{"compound": "CaMg3N4Si", "space_group": "I41/a, #88", "system": "O(N)", "method": "ML-DD-RSH-CAM", "remark": "further charges may be stable", "donor level (+1/0) above E_v [eV]": 4.1}
{"compound": "Au3NbTe4", "space_group": "P-43m, #215", "system": "I(Te)", "method": "ML-hybrid DFT (HSE06)", "remark": "further charges may be stable", "donor level (+1/0) above E_v [eV]": 0.9}
{"compound": "GeLi3Se4Y", "space_group": "P63/m, #176", "system": "Se(i)", "method": "ML-r2SCAN with HSE06 band edges", "remark": "further charges may be stable", "donor level (+1/0) above E_v [eV]": 0.3}
{"compound": "LuNbO4", "space_group": "C2/c", "system": "Ti on Nb's site", "method": "ML-r2SCAN with HSE06 band edges", "remark": "further charges may be stable", "donor level (+1/0) above E_v [eV]": 0.8}
{"compound": "Ca3MnO4", "space_group": "Pmn21, #31", "system": "Mn(i)", "method": "ML-r2SCAN with HSE06 band edges", "remark": "further charges may be stable", "donor level (+1/0) above E_v [eV]": 3.2}
{"compound": "Ca3N2", "space_group": "Ia-3", "system": "interstitial Ca", "method": "ML-r2SCAN with HSE06 band edges", "remark": "further charges may be stable", "donor level (+1/0) above E_v [eV]": 2.1}
{"compound": "Al3GaN4", "space_group": "Pmn21, #31", "system": "Si(Al)", "method": "ML-hybrid DFT (HSE06)", "remark": "further charges may be stable", "donor level (+1/0) above E_v [eV]": 5.0}
{"compound": "Li2YbGeOS3", "space_group": "Cm", "system": "interstitial Yb", "method": "ML-hybrid DFT (HSE06)", "remark": "further charges may be stable", "donor level (+1/0) above E_v [eV]": 1.9}